| crystal | space group | system | theory | remark | result |
|---|---|---|---|---|---|
| Sr2PrRe2GeAs3Ir4 | P-4m2 | - | ML-r²SCAN | - | heat of formation -0.7 eV/atom |
| Al0.1875Ga0.8125As/Hg0.4375Zn0.5625S on InP(001) | - | - | ML-HSE06 + spin-orbit coupling | this method failed a lab check | valence band offset of Al₀.₁₈₇₅Ga₀.₈₁₂₅As with respect to Hg₀.₄₃₇₅Zn₀.₅₆₂₅S 0.9 eV |
| orthorhombic Fr₂PtP₂ | Cmcm, No. 63 | (010) facet | ML-r2SCAN+rVV10 | - | ionization potential (IP) 1.6 eV |
| a-AlO₁.₀₉N₀.₂₇/monolayer MoSe₂ | - | - | ML-r2SCAN with hybrid band edges | a learned potential made the glass; this method failed a lab check | conduction band offset of Al₁O₁.₀₉N₀.₂₇ with respect to MoSe₂ 1.6 eV |